Estimated by a model fitted to DFT

Pm-3m LuMg(110) on Cmcm Y3Ge4(001) by surrogate r²SCAN+rVV10 → work of separation 2.24 J/m²